Predictions of a model fitted to DFT for real and hypothetical materials (not simulated directly).

the VB(111)/W(110) interface was studied in ML-r2SCAN+rVV10 (remark: this method failed a lab check), where its work of separation equals 5.69 J/m². monolayer GeSe on Ru(0001) was studied in ML-r2SCAN+rVV10 with HSE06 band edges (remark: this method failed a lab check), where its electron barrier equals 0.81 eV.